Estimates from a network trained on simulations for real and hypothetical materials.

With ML-HSE06, we obtain for rhombohedral BaGa2As2O7 (space group R32) an optical permittivity ε_opt of 2.9.
With ML-r2SCAN, we obtain for Sr4Zr15Al2SO36 (space group P21) an optical permittivity ε_opt of 4.1.
Calculations on orthorhombic Ca3Ti2O7 (space group Cmmm) with ML-r2SCAN yield an optical permittivity ε_opt of 5.0.
Calculations on tetragonal KGaSe2 (space group I-42d) with ML-r2SCAN yield a high-frequency dielectric constant ε∞ (r2SCAN) of 5.0.
With ML-r2SCAN, we obtain for hexagonal BaHTe (space group P6_3mc) a high-frequency dielectric constant ε∞ (r2SCAN) of 5.3.
Calculations on trigonal Lu2Sn3MoSe7O5 (space group P3m1) with ML-r2SCAN yield an optical permittivity ε_opt of 7.5.
Calculations on triclinic Cr4OF11 (space group P1) with ML-HSE06 yield an optical permittivity ε_opt of 2.9.
With ML-r2SCAN, we obtain for monoclinic Ca3SnGeTe2O7 (space group P2_1) a high-frequency dielectric constant ε∞ (r2SCAN) of 5.1.
With ML-r2SCAN, we obtain for tetragonal Na2O (space group P4_2/mnm) an optical permittivity ε_opt of 2.8.
Calculations on SrGaGeF (space group P3m1) with ML-r2SCAN yield a high-frequency dielectric constant ε∞ (r2SCAN) of 11.
Calculations on hexagonal SrBeOSe (space group P6_3mc) with ML-r2SCAN yield an optical permittivity ε_opt of 4.2.
With ML-r2SCAN, we obtain for tetragonal AgGaO2 (space group I-42d) a high-frequency dielectric constant ε∞ (r2SCAN) of 4.8.
With ML-r2SCAN, we obtain for C5H10N2O7P2 (space group P-1) an optical permittivity ε_opt of 2.5.
With ML-HSE06, we obtain for tetragonal LuIrO4 (space group P-42_1m) an optical permittivity ε_opt of 9.
With ML-r2SCAN, we obtain for orthorhombic LiScS2 (space group Pmc2_1) an optical permittivity ε_opt of 5.8.
Calculations on triclinic K2SrBr2Cl2 (space group P-1) with ML-r2SCAN yield a high-frequency dielectric constant ε∞ (r2SCAN) of 2.5.
Calculations on HoMo2SbO9 (space group R-3) with ML-PBE0 yield an optical permittivity ε_opt of 3.3.
Calculations on Na5Hf2F13 (space group C2/m) with ML-HSE06 yield an optical permittivity ε_opt of 2.0.
With ML-HSEsol, we obtain for rhombohedral NdSc3C3 (space group R3c) an optical permittivity ε_opt of 14.
Calculations on tetragonal NH4CrF4 (space group P4_2/mbc) with ML-HSE06 yield an optical permittivity ε_opt of 2.3.
With ML-r2SCAN, we obtain for tetragonal TiCu4Po4 (space group P-42_1c) an optical permittivity ε_opt of 14.
With ML-r2SCAN, we obtain for monoclinic In2SiS6 (space group C2/c) a high-frequency dielectric constant ε∞ (r2SCAN) of 5.4.
Calculations on GaAlF6 (space group R-3) with ML-HSE06 yield an optical permittivity ε_opt of 2.0.
Calculations on Ca2La2B4O11 (space group P-1) with ML-r2SCAN yield a high-frequency dielectric constant ε∞ (r2SCAN) of 3.2.
With ML-r2SCAN+U and HSE06, we obtain for orthorhombic Cs2PuO3 (space group Cmc2_1) an optical permittivity ε_opt of 3.3.
Calculations on orthorhombic Na3WO3N (space group Pmn2_1) with ML-r2SCAN yield an optical permittivity ε_opt of 2.7.
Calculations on monoclinic Ba3SmAs3Se4O8 (space group P2_1) with ML-r2SCAN yield a high-frequency dielectric constant ε∞ (r2SCAN) of 4.1.
With ML-r2SCAN, we obtain for monoclinic PtTi11O24 (space group Cm) an optical permittivity ε_opt of 6.3.
Calculations on monoclinic Sr3SnNb8O24 (space group Cc) with ML-r2SCAN and HSE06 yield an optical permittivity ε_opt of 4.9.
With ML-r2SCAN and r2SCAN+rVV10, we obtain for triclinic Sn4Se5 (space group P1) an optical permittivity ε_opt of 13.
With ML-r2SCAN, we obtain for hexagonal ScAl2N3 (space group P6_3mc) an optical permittivity ε_opt of 5.2.
Calculations on tetragonal LiFe(HPO3)2 (space group I-42d) with ML-HSE06 yield an optical permittivity ε_opt of 2.8.